Machine-learning estimates, not calculations

ML-HSE06 predicts that the Sr_In-Zn_In complex in bixbyite In2O3 has a binding energy (positive if they attract) (Sr_In(-1) + Zn_In(-1) → Sr_In–Zn_In(-2)) of -0.23 eV.
ML-predicted HSE06 gives a V_N vacancy beside a La_Al substitution in wurtzite AlN a reaction energy gain for La_Al(0) + v_N(+2) → La_Al–v_N(+2) of 1.95 eV.
ML-predicted HSE06 gives substitutional Ca on the Ga sublattice paired with Mo at a Ga site in zinc-blende GaSb (space group F-43m) a binding energy with the Fermi level at the valence band's top of 0.25 eV.
ML-HSE06 gives the Ba_Hf-Si_O pair in m-HfO2 a binding energy (positive if they attract) (Ba_Hf(-2) + Si_O(+6) → Ba_Hf–Si_O(+4)) of 4.37 eV.
ML-HSE06 gives a complex of a vanadium interstitial and a chlorine-for-carbon substitution in 3C-SiC (space group F4̄3m) an Eb for (Cl_C-vanadiumᵢ)⁰ from Cl_C¹⁺ + vanadiumᵢ⁰ + e⁻ (positive means attraction) of 1.4 eV.
estimated HSE06 predicts that Ca on the Si site next to P at a Si site in alpha-quartz SiO2 has a binding energy of the complex formed via Ca_Si(-2) + P_Si(+1) → Ca_Si–P_Si(-1) of 2.61 eV.
estimated HSE06 predicts that a single Ni interstitial with a single Pt atom replacing Si as its nearest neighbour in silicon has a binding energy at E_F = the conduction band's bottom of 0.55 eV.
ML-HSE06 predicts that P on Mg's site next to interstitial C in rock-salt MgO has a binding energy for P_Mg(+2) + C_i(+1) → P_Mg–C_i(+3) of 2.02 eV.